Estimated by a model fitted to DFT

| crystal | functional | remark | result |
|---|---|---|---|
| Y (0001) deposited on LiNbO₃ (112̄0) (lithium niobate type) | ML-estimated r2SCAN+rVV10 | this method failed a lab check: a work of adhesion's change between two substrates | separation work 2.51 J/m² |
| hexagonal NbN (101̄0) grown on face-centered cubic Ni (110) | ML-estimated r2SCAN+rVV10 | - | ideal work of separation (W_sep) 2.92 J/m² |
| hexagonal Hf₂S (101̄0) grown on cubic perovskite KMgH₃ (110) | ML-estimated r2SCAN+rVV10 | this method failed a lab check: work of separation | ideal work of separation (W_sep) 1.38 J/m² |
| hexagonal Tm (0001) grown on half-Heusler YPtSb (110) | ML-estimated r2SCAN+rVV10 | this method failed a lab check: work of separation | ideal work of separation (W_sep) 2.57 J/m² |
| hexagonal Zr (101̄1) grown on tetragonal AlInP₂ (112) [zincblende (110)] | ML-estimated r2SCAN+rVV10 | this method failed a lab check: work of separation | ideal work of separation (W_sep) 2.74 J/m² |
| hexagonal MoP (101̄1) grown on orthorhombic IrSi (010) | ML-estimated r2SCAN+rVV10 | - | ideal work of separation (W_sep) 3.62 J/m² |
| face-centered cubic Pd (100) grown on monoclinic Sr₂Ru₃O₁₀ (101̄) | ML-estimated r2SCAN+rVV10 | - | ideal work of separation (W_sep) 2.18 J/m² |
| hexagonal Pm (0001) grown on cubic PbF₂ (111) | ML-estimated r2SCAN+rVV10 | this method failed a lab check: work of separation | ideal work of separation (W_sep) 2.08 J/m² |
| bct In (110) grown on tetragonal ZnF₂ (101) | ML-estimated r2SCAN+rVV10 | this method failed a lab check: work of separation | ideal work of separation (W_sep) 0.49 J/m² |
| Hf (0001) deposited on MoO₂ (010) (tugarinovite type) | ML-estimated r2SCAN+rVV10 | this method has passed no lab check, and failed one on pairs that react | separation work 4.24 J/m² |
| fluorite-type DyH₂ (111) grown on monoclinic TaTe₂ (201̄) | ML-estimated r2SCAN+rVV10 | - | ideal work of separation (W_sep) 1.36 J/m² |
| hcp Er (101̄0) grown on cubic ZnS (110) | ML-estimated r2SCAN+rVV10 | this method failed a lab check: work of separation | ideal work of separation (W_sep) 2.04 J/m² |
| cubic YH₂ (111) grown on hexagonal YCuO₂ (112̄0) | ML-estimated r2SCAN+rVV10 | this method failed a lab check: work of separation | ideal work of separation (W_sep) 1.25 J/m² |
| orthorhombic Hf₃AlN (021) grown on monoclinic ZnSiO₃ (110) | ML-estimated r2SCAN+rVV10 | this method failed a lab check: work of separation | ideal work of separation (W_sep) 2.27 J/m² |
| Pm-3m NbIr3(110) on Cmcm NiB(111) | ML-estimated r2SCAN+rVV10 | - | ideal work of separation (W_sep) 4.49 J/m² |
| cubic HoTe (100) grown on half-Heusler LiAlGe (110) | ML-estimated r2SCAN+rVV10 | this method failed a lab check: work of separation | ideal work of separation (W_sep) 0.95 J/m² |